Approximate values from a learned model for known or invented materials (not simulated directly)

| formula | symmetry | functional | reflectance at a wavelength of 450 nm [%] |
|---|---|---|---|
| Y5TeS4 | C2/m | ML-r2SCAN | 24.0 |
| LaMgIn4 | Cmcm | ML-r2SCAN | 66.4 |
| IrW3 | Pmmn | ML-r2SCAN | 54.0 |
| ScTiAsO | P4/nmm | ML-r2SCAN | 36.8 |
| Co2NiGe | Fm-3m | ML-r2SCAN | 49.0 |
| V4Cu2Te15S4 | P-42m | ML-r2SCAN+rVV10 | 41.0 |
| NbMgRu2 | Fm-3m | ML-r2SCAN | 55.9 |
| Ba10Sr5Al9Au10 | Pmmm | ML-r2SCAN | 46.2 |
| Sc3NiGa3Ge2 | P-62m | ML-r2SCAN | 51.9 |
| IrTaNbO7 | P2_1/c | ML-r2SCAN+rVV10 | 21.6 |
| Zn3SrCa2 | P4/mmm | ML-r2SCAN | 59.7 |
| Sc2CuAg3 | P4mm | ML-r2SCAN | 48.0 |
| Sc2GeSe | Cmcm | ML-r2SCAN | 36.1 |
| SrAu6Si2 | P4/mmm | ML-r2SCAN | 56.6 |
| YNiP | P2_13 | ML-r2SCAN | 40.4 |
| Al6Ru5Pt | Immm | ML-r2SCAN | 40.5 |
| ScV2C | Cmcm | ML-r2SCAN | 46.6 |
| Y2Pt9Ge3 | C2/c | ML-r2SCAN | 51.7 |
| Mg5RhHf4 | P4/mmm | ML-r2SCAN | 57.9 |
| V3Ag2W3S12 | R3m | ML-r2SCAN | 36.1 |
| Y5PdGa2 | Pbam | ML-r2SCAN | 43.3 |
| Ba2F | P4/mmm | ML-r2SCAN | 36.4 |
| Mg2Ag9Al4 | P3m1 | ML-r2SCAN | 68.5 |
| Ca2Pt3CuSn4 | P-4m2 | ML-r2SCAN | 45.7 |
| MoGa12 | I4/mmm | ML-r2SCAN | 70.5 |
| GaAg9Ir3Au3 | P6_3/mmc | ML-r2SCAN | 55.9 |
| Ag4In5Si | C2/m | ML-r2SCAN | 77.7 |
| Y2SnPt | Amm2 | ML-r2SCAN | 44.3 |
| AlFeGe2Ru4 | Fm-3m | ML-r2SCAN | 51.8 |
| Y5Al3 | Pmmm | ML-r2SCAN | 48.2 |
| ditantalum boride | I4/mcm | ML-r2SCAN | 50.2 |
| Y3Sc3As2Rh | P-62m | ML-r2SCAN | 36.6 |